# Output of a DFT surrogate for real and hypothetical materials (not first-principles results)

MgTa3N4 (P63/mmc) was studied in ML-r²SCAN, where its cohesive energy (E_coh) equals 6.96 eV atom⁻¹.
Within ML-r²SCAN, Ni4CuPTe2 (P63/mmc) is found to have a cohesive energy (E_coh) of 3.97 eV atom⁻¹.
YCaSi2Te6 (I4/mmm) was studied in ML-r²SCAN+rVV10, where its cohesive energy (E_coh) equals 3.85 eV atom⁻¹.
BaMg40Zn7N32 (Imm2) was studied in ML-r²SCAN, where its cohesive energy (E_coh) equals 3.67 eV atom⁻¹.
Within ML-r²SCAN+rVV10, Y7SiTe8 (Fm-3m) is found to have a cohesive energy (E_coh) of 5.02 eV atom⁻¹.
AuRhV5Ca2C5 (Cm) was studied in ML-r²SCAN, where its cohesive energy (E_coh) equals 5.82 eV atom⁻¹.
Ru12Fe2GaNb15 (I-4m2) was studied in ML-r²SCAN, where its cohesive energy (E_coh) equals 6.46 eV atom⁻¹.
Al6Co5Zn (Cmmm) was studied in ML-r²SCAN, where its cohesive energy (E_coh) equals 4.32 eV atom⁻¹.
Within ML-r²SCAN, Ba6N3Cl2F (C2/m) is found to have a cohesive energy (E_coh) of 4.19 eV atom⁻¹.
Ta2Be2SrBaN6 (Amm2) was studied in ML-r²SCAN, where its cohesive energy (E_coh) equals 5.99 eV atom⁻¹.
Within ML-r²SCAN, Sr3Al3As5 (P-43m) is found to have a cohesive energy (E_coh) of 3.75 eV atom⁻¹.
Within ML-r²SCAN, ordered Sr0.5Ba1.5Sn (Pmc21) is found to have a cohesive energy (E_coh) of 3.14 eV atom⁻¹.
Y6As2P3S (C2/m) was studied in ML-r²SCAN, where its cohesive energy (E_coh) equals 5.61 eV atom⁻¹.
Within ML-r²SCAN+rVV10, PaKAs2 (R-3m) is found to have a cohesive energy (E_coh) of 4.47 eV atom⁻¹.
Within ML-r²SCAN, Ag9Pd2Sb (P4/mmm) is found to have a cohesive energy (E_coh) of 3.07 eV atom⁻¹.
Within ML-r²SCAN, SnCuY2O6 (P21/m) is found to have a cohesive energy (E_coh) of 5.89 eV atom⁻¹.